Surrogate-model predictions

| Crystal | Functional | Remark | Work of separation [J/m²] |
|---|---|---|---|
| HoRh (111) with a Pt (100) overlayer | ML-r2SCAN+rVV10 | - | 4.47 |
| PtS (101) with a Cu₃NbSe₄ (100) overlayer | ML-r2SCAN+rVV10 | - | 0.61 |
| CuScO₂ (101̄0) with a CuRhO₂ (011̄2) overlayer | ML-r2SCAN+rVV10 | - | 1.51 |
| Sc₂Te₃ (001) with a LaMg (100) overlayer | ML-r2SCAN+rVV10 | this method failed a lab check: work of separation | 1.45 |